* Zn25Si16.7O58.3 glass: ML-DFT-r2SCAN (remark: a learned potential made the glass) zero-frequency dielectric constant 8.4
* Zr13.7Nb11.7Bi7.2O67.4 glass: ML-DFT-r2SCAN (remark: a learned potential made the glass) zero-frequency dielectric constant 24.7
* Ta20.4Ga11.5O68.2 glass: ML-DFT-r2SCAN (remark: a learned potential made the glass) zero-frequency dielectric constant 14.4
* Si:H glass (50 at.% H, 1.691 g/cm3): ML-DFT-r2SCAN (remark: a learned potential made the glass) zero-frequency dielectric constant 7.9